Properties predicted by machine learning for possibly hypothetical materials.

melt-quenched amorphous silicon lanthanum aluminum oxynitride (La/(Si+La+Al) = 0.32, Al/(Si+La+Al) = 0.08, N/(N+O) = 0.31) / ML-r²SCAN+rVV10 (remark: a learned potential made the glass) / avg. bond length 2.085 Å
amorphous Si57Zr43 oxynitride with 50% N / ML-r²SCAN+rVV10 (remark: a learned potential made the glass) / avg. bond length 1.948 Å
melt-quenched amorphous Al0.66Si0.13Y0.12Ba0.09O1.52 / ML-r²SCAN+rVV10 (remark: a learned potential made the glass) / avg. bond length 2.015 Å
melt-quenched amorphous Sn0.74In0.22Ge0.04O1.89 / ML-r²SCAN+rVV10 (remark: a learned potential made the glass) / avg. bond length 2.080 Å